Surrogate-model predictions

compound & method & remark & work of separation [J/m²] \\
\hline
BaMg₂Bi₂(10-11) (P-3m1) covered by In(110) (I4/mmm) & surrogate r2SCAN+rVV10 & this method failed a lab check: work of separation & 0.6 \\
La(0001) (P6₃/mmc) covered by LaPt₂(111) (Fd-3m) & surrogate r2SCAN+rVV10 & - & 2.6 \\
P42/mnm IrO2(100) on Pm-3m RbCaF3(110) & surrogate r2SCAN+rVV10 & this method failed a lab check: work of separation & 1.5 \\
SrMoO₄(001) (I4₁/a) covered by Zr₃Ge(100) (P4₂/n) & surrogate r2SCAN+rVV10 & this method failed a lab check: work of separation & 1.6 \\